# Surrogate-model predictions for possibly hypothetical materials (not calculations)

C2H12BI3Pt2 [P21/m] / ML-r2SCAN+rVV10 / effective mass (holes) 1.45 m_e
LaRe6Al6 [Imm2] / ML-DFT (r2SCAN) / K0 194 GPa
Be in the Al matrix (T = 400 K) / ML-DFT (r2SCAN) / grain boundary segregation free energy -0.39 eV
SrOs2As2 [I4/mmm], (107)-oriented surface / ML-RPBE / RPBE ΔE_ads(*C) 2.14 eV